A fitted model's guesses for known or invented materials (not simulated directly).

Q: What does ML-r²SCAN give for a (10-14)-oriented BeCdO2 surface (R-3m, #166)?
A: The ionization energy is 5.43 eV.

Task: estimate the ML-r²SCAN result for the (10-1) surface of Rb3ReO5 (P21/c).
Answer: ionization energy 3.96 eV

Q: What does ML-r2SCAN+D4 give for a (001)-oriented RhI3 surface (C2/m, #12)?
A: The ionization energy is 5.79 eV.

Q: What does ML-r²SCAN give for a (11-20)-oriented AlSc3C3 surface (R3c, #161)?
A: The ionization energy is 3.21 eV.